Estimates, from a fitted model

# ML-estimated highest phonon frequency [cm⁻¹]; ML-estimated thermal conductivity κ [W/m·K]; ML-estimated melting point [K]
GdCr₃(AsO₃)₄ (R32, #155): 840, 2.34, 1360
CeSn₂Au intermetallic: 166, 14.5, 1438
Li₃EuN₃O₁₀: 1354, 2.13, 674
Tl₃SbTe₃: 159, 0.343, 626
lanthanum cobalt antimonide (LaCoSb): 218, 1.76, 1544
cobalt vanadium oxide (Co₁.₅V₁.₅O₄): 664, 5.2, 1739
Fe(BrO₃)₃: 890, 2.47, 577
ytterbium lead oxide (Yb₂Pb₂O₇): 671, 1.99, 1878
lutetium yttrium germanide (LuYGe): 208, 6.0, 2178
indium aluminum arsenide (In₀.₆Al₀.₄As): 363, 5.9, 1310
calcium chromium oxide (CaCrO₂): 617, 4.95, 2145
SmGaTeO₆ (P3̄, #147): 724, 5.2, 1824
CsI0.06Br0.94: 81.5, 0.78, 908
Li2La2Ti3O10: 897, 2.08, 1844
rubidium phosphide (RbP): 430, 1.19, 897
DySiSe₃: 492, 1.47, 1449
NiCoGe₀.₀₁P₀.₉₉: 433, 7.1, 1359
barium zinc arsenide (Ba₂Zn₂As₃): 220, 1.20, 1511
NaTePb₂O₆: 727, 1.45, 1289
Tb2CaPtO6: 664, 2.42, 2243
Sr1.472Mn0.368Al0.32Si0.84S4: 591, 1.11, 1399
rubidium zinc bromide (RbZnBr₃): 232, 0.53, 646
La₂GeFe₂: 245, 1.98, 1338
Pr₆O₄BrN₃: 610, 2.31, 1937